Machine-learning estimates, not calculations

When Fe occupying one Al site and a single O vacancy on neighbouring sites in α-Al2O3 is calculated with surrogate HSE06, the binding energy (attraction positive) for Fe_Al(-2) + v_O(0) → Fe_Al–v_O(-2) is 1.64 eV.
When P interstitial in the +3 charge state in zinc-blende CdTe is calculated with surrogate r2SCAN, the activation energy for migration is 0.92 eV.
We ran surrogate HSE06 on an interstitial Be atom adjacent to the C_O substitutional defect in monoclinic HfO2 in P21/c and found that its binding energy for all-neutral constituents is 5.33 eV.
When a nearest-neighbor pair of a missing gallium atom and tantalum replacing a gallium atom in zinc-blende GaAs in F-43m is calculated with ML-HSE06, the neutral complex dissociation energy is 2.21 eV.
When the Cl-on-N substitution next to the Ca_Al substitutional defect in wurtzite AlN in P63mc is calculated with estimated HSE06, the binding energy (positive if they attract) (Ca_Al(0) + Cl_N(+2) → Ca_Al–Cl_N(+2)) is 0.64 eV.
When one N atom in place of a host Si atom and Ag on the Si sublattice on neighbouring sites in zinc-blende SiGe (an ordered alloy) is calculated with estimated HSE06 (remark: shallow levels aren't counted), the transition level above valence band (0/-1) is 0.5 eV.
We ran surrogate HSE06 on the Co_i-Li_i complex in monoclinic ZrO2 in P21/c and found that its binding energy (positive if they attract) (Co_i(-1) + Li_i(-1) → Co_i–Li_i(-2)) is 0.28 eV.
We ran estimated HSE06 on a silicon vacancy paired with interstitial sodium in diamond cubic Si and found that its reaction energy gain for v_Si(-2) + Na_i(+1) → v_Si–Na_i(-1) is 1.32 eV.
We ran ML-estimated HSE06 on a vacancy left by a missing O atom next to Sb on the La sublattice in rhombohedral LaAlO3 in R-3c and found that its binding energy with pair and constituents neutral is 0.88 eV.
We ran ML-predicted HSE06 on the Na_Ge-H_i pair in quartz-type GeO2 and found that its fixed-charge binding energy (q = +1) is 1.75 eV.
When the first-neighbour pair formed by Cd at a site normally held by Zr and Y on the Zr sublattice in HfZrO4 in Pc (an ordered alloy) is calculated with ML-HSE06, the energy gain upon Cd_Zr(+1) + Y_Zr(0) → Cd_Zr–Y_Zr(+1) is 0.66 eV.
When a vacancy left by a missing Ga atom next to the C_O substitutional defect in β-Ga2O3 is calculated with ML-estimated HSE06, the binding energy of the complex formed via C_O(+2) + v_Ga(-3) → C_O–v_Ga(-1) is 3.88 eV.
We ran surrogate HSE06 on substitutional Al on the W sublattice next to Te substituting for Se in 2H-WSe2 (remark: shallow levels aren't counted) and found that its 0/-1 level relative to the VBM is 0.33 eV.
We ran surrogate HSE06 on substitutional P on the Ga site with substitutional C on the N site as its nearest neighbour in wurtzite GaN and found that its binding energy of the pair in charge state +1 is 1.74 eV.
When arsenic hopping via vacancies in SiC in F-43m (3C, on Si's site, paired with a vacancy of Si, charge -2) is calculated with ML-HSE06, the migration barrier is 3.45 eV.
When a nearest-neighbor pair of zinc replacing an oxygen atom and molybdenum in place of one zinc atom in wurtzite ZnO is calculated with ML-HSE06, the stabilization energy of the pair in Mo_Zn(+3) + Zn_O(+2) → Mo_Zn–Zn_O(+5) is -1.68 eV.
We ran surrogate HSE06 on the nearest-neighbour configuration of the Na_i defect and the Be-on-Zn substitution in crystalline InGaZnO4, with Ga and Zn ordered in rows and found that its binding energy of the pair in charge state +1 is 0.25 eV.
We ran surrogate HSE06 on the first-neighbour pair formed by the Ti_Cu substitutional defect and the Sn-on-Cu substitution in cuprite Cu2O (remark: shallow levels aren't counted) and found that its transition level above valence band (+1/0) is 1.24 eV.
We ran ML-HSE06 on a complex of Ge replacing a C atom and Zn in place of one C atom in C in Fd-3m and found that its binding energy (positive if they attract) (Fermi level at the conduction band's bottom) is -1.93 eV.
We ran ML-predicted HSE06 on a Hf atom occupying an In site next to a Cu_i interstitial in c-In2O3 (remark: shallow levels aren't counted) and found that its +3/+2 charge-state transition energy above the VBM is 1.02 eV.
We ran ML-HSE06 on Re in place of one In atom beside O replacing a P atom in zinc-blende InP in F-43m and found that its binding energy (positive if they attract) (O_P(+1) + Re_In(0) → O_P–Re_In(+1)) is 0.56 eV.
We ran ML-predicted HSE06 on sodium in place of one yttrium atom paired with a Li_i interstitial in C-type Y2O3 (remark: shallow levels aren't counted) and found that its ε(0/-1) − E_V is 0.7 eV.
When an empty Zr lattice site and one Ta atom in place of a host Zr atom side by side in zircon, ZrSiO4 is calculated with ML-HSE06 (remark: shallow levels aren't counted), the ε(+1/-1) − E_V is 1.32 eV.
When strontium replacing a magnesium atom next to interstitial hydrogen in B1 MgO is calculated with ML-estimated HSE06 (remark: shallow levels aren't counted), the energy of the +1/-1 transition below the conduction band bottom is 1.76 eV.
When substitutional Lu on the Ti site paired with Na occupying one Sr site at nearest-neighbour distance in tetragonal SrTiO3 is calculated with ML-predicted HSE06, the energy released by the reaction Lu_Ti(-1) + Na_Sr(-1) + h⁺ → Lu_Ti–Na_Sr(-1) is 0.11 eV.
When Sb migration by the interstitial mechanism in CaF2 in Fm-3m (fluorite-type, charge +5) is calculated with estimated HSE06, the long-range migration barrier is 3.17 eV.
We ran estimated HSE06 on vacancy-mediated Re_Zn (V_Zn partner) in the -2 charge state in zinc-blende ZnSe and found that its hopping barrier for long-range diffusion is 1.65 eV.